Estimated by a model fitted to DFT

compound  method  remark  result
rhombohedral InSe(0001) on Cu2O(111)  ML-predicted r²SCAN+rVV10  -  separation work 0.53 J m⁻²
Ta3B2(110) on CuAl(001)  ML-predicted r²SCAN+rVV10  -  separation work 3.82 J m⁻²
Zr2Ni(101) on CdP2(100)  ML-predicted r²SCAN+rVV10  this method failed a lab check: work of separation  separation work 2.84 J m⁻²
Pm-3m ZrRh3(100) on P-3m1 Ba3MgNb2O9(01-11)  ML-predicted r²SCAN+rVV10  this method failed a lab check: work of separation  separation work 2.65 J m⁻²
Sc5Si3(0001) on hexagonal La(0001)  ML-predicted r²SCAN+rVV10  -  separation work 2.51 J m⁻²
NiAl(110) on VC(110) (rock salt structure)  ML-predicted r²SCAN+rVV10  this method has passed no lab check, and failed one on pairs that react  ideal work of separation (W_sep) 3.82 J m⁻²
ScF3(110) on tetragonal BaTiO3(110)  ML-predicted r²SCAN+rVV10  -  separation work 2.33 J m⁻²
R-3m PtCoO2(0001) on F-43m ZnTe(111)A  ML-predicted r²SCAN+rVV10  this method failed a lab check: work of separation  separation work 2.57 J m⁻²
R-3c LaAlO3(01-12) on Fm-3m MgS(100)  ML-predicted r²SCAN+rVV10  -  separation work 1.12 J m⁻²
P6/mmm TiB2(10-11) on P-6m2 MoC(10-10)  ML-predicted r²SCAN+rVV10  -  separation work 4.48 J m⁻²
tetragonal MoO2(101) on SnNb2O6(100)  ML-predicted r²SCAN+rVV10  this method failed a lab check: work of separation  separation work 0.96 J m⁻²
Ta3S2(010) on Pd3S(001)  ML-predicted r²SCAN+rVV10  -  separation work 1.45 J m⁻²
Nb3Au(111) on Rb2SnCl6(111)  ML-predicted r²SCAN+rVV10  this method failed a lab check: work of separation  separation work 1.77 J m⁻²
CaCl2(010) on TiO2(101) (I4_1/amd)  ML-predicted r²SCAN+rVV10  -  separation work 0.43 J m⁻²
Hf(0001) on a TiSi2(010) (C54 type) substrate  ML-predicted r²SCAN+rVV10  this method has passed no lab check, and failed one on pairs that react  ideal work of separation (W_sep) 3.98 J m⁻²
Pd(110) on Ni3P(100)  ML-predicted r²SCAN+rVV10  -  separation work 3.88 J m⁻²